Surrogate-model predictions

α-Al2O3 (R-3c), Nb on Al's site next to interstitial Cu / ML-predicted HSE06 / complex binding energy (Nb_{Al}²⁺ + Cu_{i}⁺ → (Nb_{Al}–Cu_{i})³⁺, energy released on pairing): -0.42 eV
alpha-quartz silicon(IV) oxide, Cu_{Si}–O_{i} complex / ML-HSE06 / complex binding energy (EF at midgap, energy released on pairing): 1.66 eV
wurtzite gallium mononitride (P63mc, No. 186), migration of the Zr interstitial, 2+ charge state / surrogate r2SCAN / migration barrier: 1.8 eV
β-gallium sesquioxide (C2/m, No. 12), Mo–vacancy pair moving on the Ga sublattice, 2- charge state / ML-estimated HSE06 / migration barrier: 2.64 eV